Values estimated by a neural network (not calculations).

ML-r2SCAN with HSE06 band edges run on GaAsO4 in P3121, Cr on Ga's site, in the growth that favours it most (remark: further charges may be stable) finished: formation energy (E_F = E_g/2) = 0.9 eV